Sn(100) on top of MgCO3(10−14)
functional: ML-r²SCAN+rVV10 with HSE06 band edges
φBn: 2.70 eV